Rough figures, taken from calculations and perturbed at random

rock-salt MgO, vacancy on the O sublattice
functional: approximate DFT-HSE06
E_CBM - E(+1/0): 2.68 eV

monoclinic HfO2 (space group #14), defect pair of a C dopant on an O site and a N dopant on an O site
functional: approximate DFT-HSE06
remark: C_O–N_O(+7) may not be converged; the host may rearrange around C_O(+6); C_O(+6) may not be converged; a level of C_O–N_O may be missing
association energy ((C_O–N_O)^+7 formed from C_O^+6 + N_O^+1, positive if bound): 0.55 eV

sphalerite (SZn), defect pair of an Al dopant on a Zn site and a H interstitial
functional: approximate DFT-HSE06
E(+2/0) - E_VBM: 1.32 eV

bixbyite In2O3 (space group #206), defect pair of a Mg dopant on an In site and a Mg dopant on an In site
functional: approximate DFT-HSE06
association energy (Fermi level at the conduction band minimum, positive if bound): -0.32 eV

β-CSi, defect pair of a N dopant on a C site and an O dopant on a C site
functional: approximate DFT-HSE06
E(+3/+2) - E_VBM: 1.29 eV

α-Al2O3, defect pair of a C dopant on an O site and a Ga dopant on an Al site
functional: approximate DFT-HSE06
association energy ((C_O–Ga_Al)^+2 formed from C_O^+2 + Ga_Al^0, positive if bound): 0.6 eV

wurtzite AlN (space group P63mc), B on Al's site next to S on N's site
functional: approximate DFT-HSE06
association energy (neutral pair from neutral constituents, positive if bound): 1.35 eV

diamond cubic Si (space group Fd-3m), N on Si's site next to interstitial H
functional: approximate DFT-HSE06
association energy (Fermi level at the valence band maximum, positive if bound): 0.89 eV

monoclinic O2Zr (space group #14), Ga dopant on a Zr site
functional: approximate DFT-HSE06
remark: the host may rearrange around Ga_Zr(+1)
E(+1/0) - E_VBM: 0.74 eV

monoclinic Ga2O3, defect pair of a Hf dopant on a Ga site and a Hf dopant on a Ga site
functional: approximate DFT-HSE06
association energy (neutral pair from neutral constituents, positive if bound): -0.71 eV

wurtzite GaN (space group P63mc), As on N's site next to interstitial Li
functional: approximate DFT-HSE06
association energy (Fermi level at the conduction band minimum, positive if bound): -0.14 eV

α-quartz O2Si, defect pair of an As dopant on a Si site and a Hf dopant on a Si site
functional: approximate DFT-HSE06
association energy ((As_Si–Hf_Si)^+1 formed from As_Si^+1 + Hf_Si^0, positive if bound): 0.21 eV